A fitted model's guesses for materials that may not exist (not calculations):

film of cubic KMgF3(100) on orthorhombic Zn2SnO4(100) [spinel (110)], lattice match 2 by ML-r2SCAN+rVV10 with HSE06 band edges → band offset VBM(KMgF3) − VBM(Zn2SnO4) -2.97 eV